Values estimated by a neural network

Within ML-r2SCAN+rVV10 with HSE06 band edges, Ta on Ag's site in Rb2TaGa3AgSe7 [Fddd] (in the growth that favours it most) (remark: further charges may be stable) is found to have a formation energy with Fermi level in mid gap of 2.60 eV.
GaB2As3 [Cc, monoclinic] was studied in ML-HSE06, on the structure from r2SCANh, where its electronic permittivity in HSE06 equals 10.2.